Surrogate-model predictions

Calculations on bcc Mo(100) on WC-type MoP(10-11) with estimated r2SCAN+rVV10 yield a work of separation of 4.8 J/m².
Calculations on fcc Co(111) on cubic NaCl(100) with estimated r2SCAN+rVV10 (remark: this method failed a lab check: work of separation) yield a work of separation of 0.47 J/m².
Calculations on hexagonal GaN(10-10) on α-BaCu2S2(100) with estimated r2SCAN+rVV10 yield a work of separation of 1.55 J/m².
Calculations on Fm-3m Ir(110) on Fm-3m Ni(111) with estimated r2SCAN+rVV10 yield a work of separation of 4.67 J/m².
Calculations on orthorhombic Ni2Ge(100) on monoclinic LuNbO4(010) with estimated r2SCAN+rVV10 (remark: this method failed a lab check: work of separation) yield a work of separation of 0.96 J/m².
With estimated r2SCAN+rVV10, we obtain for Al3Sc(111) on W-ended WC(0001) (tungsten carbide structure) (remark: this method has passed no lab check, and failed one on pairs that react) a work of separation of 4.02 J/m².
With estimated r2SCAN+rVV10, we obtain for cubic Nb3Pt(100) on body-centered tetragonal In(101) a work of separation of 2.78 J/m².
With estimated r2SCAN+rVV10, we obtain for cubic V3Si(111) on tetragonal TaP(001) a work of separation of 5.21 J/m².
Calculations on P63/mmc Ti2AlC(0001) on P63/mmc SrIn2P2(0001) with estimated r2SCAN+rVV10 (remark: this method failed a lab check: work of separation) yield a work of separation of 2.84 J/m².
Calculations on tetragonal Mn2Au(001) on hexagonal Nb2AlC(10-10) with estimated r2SCAN+rVV10 yield a work of separation of 2.79 J/m².
Calculations on Fm-3m Ca(100) on Pm-3m PaIr3(110) with estimated r2SCAN+rVV10 yield a work of separation of 3.5 J/m².
With estimated r2SCAN+rVV10, we obtain for rhombohedral LaAlO3(0001) on orthorhombic RuAs2(010) a work of separation of 1 J/m².
With estimated r2SCAN+rVV10, we obtain for cubic RuSi(100) on cubic AlP(100) a work of separation of 2.68 J/m².
Calculations on L12 VRh3(111) on trigonal HfTe2(0001) with estimated r2SCAN+rVV10 yield a work of separation of 1.34 J/m².
Calculations on tetragonal MgH2(100) on cubic Rb2Te(110) with estimated r2SCAN+rVV10 yield a work of separation of 0.39 J/m².
With estimated r2SCAN+rVV10, we obtain for rhombohedral Bi(01-12) on bcc Li(110) a work of separation of 1.4 J/m².
With estimated r2SCAN+rVV10, we obtain for orthorhombic HfSi(001) on cubic LaMg(110) a work of separation of 2.2 J/m².
With estimated r2SCAN+rVV10, we obtain for Re(0001) on ZnO(11−20) (wurtzite structure) (remark: this method failed a lab check: a work of adhesion's change between two substrates) a work of separation of 2 J/m².
Calculations on orthorhombic SrH2(011) on trigonal GaPO4(0001) with estimated r2SCAN+rVV10 yield a work of separation of 1.9 J/m².
Calculations on P6/mmm VB2(10-12) on Fd-3m NdMg2(110) with estimated r2SCAN+rVV10 yield a work of separation of 3.28 J/m².
Calculations on orthorhombic ScAlN2(010) [wurtzite (10-10)] on rhombohedral AlF3(0001) with estimated r2SCAN+rVV10 yield a work of separation of 1.91 J/m².
Calculations on MAX-phase Zr2InN(0001) on hexagonal TaS2(0001) with estimated r2SCAN+rVV10 yield a work of separation of 4.2 J/m².
With estimated r2SCAN+rVV10, we obtain for hexagonal TaB2(0001) on cubic PdCu3(100) a work of separation of 4.65 J/m².
Calculations on P63/mmc Nb2AlC(0001) on P-62m CaAgP(10-10) with estimated r2SCAN+rVV10 (remark: this method failed a lab check: work of separation) yield a work of separation of 3.41 J/m².
Calculations on hexagonal Ti2GaC(0001) on cubic GaP(100) with estimated r2SCAN+rVV10 (remark: this method failed a lab check: work of separation) yield a work of separation of 3.64 J/m².
With estimated r2SCAN+rVV10, we obtain for marcasite-type NiSb2(010) on hexagonal MnAs(10-11) a work of separation of 1.3 J/m².
With estimated r2SCAN+rVV10, we obtain for P213 CoSi(111) on Fm-3m Rb2S(111) (remark: this method failed a lab check: work of separation) a work of separation of 0.57 J/m².
With estimated r2SCAN+rVV10, we obtain for fcc Rh(100) on cubic SrMnO3(100) (remark: this method failed a lab check: work of separation) a work of separation of 3.04 J/m².
Calculations on rhombohedral RbHoS2(10-14) on tetragonal ZnCN2(100) with estimated r2SCAN+rVV10 yield a work of separation of 0.6 J/m².
With estimated r2SCAN+rVV10, we obtain for tetragonal TaMoN(001) on cubic ScN(100) (remark: this method failed a lab check: work of separation) a work of separation of 4.04 J/m².
Calculations on Pnma BaCl2(100) on F-43m CdTe(110) with estimated r2SCAN+rVV10 yield a work of separation of 0.35 J/m².
Calculations on orthorhombic Al4CO4(010) on zircon-type ZrSiO4(110) with estimated r2SCAN+rVV10 yield a work of separation of 1.36 J/m².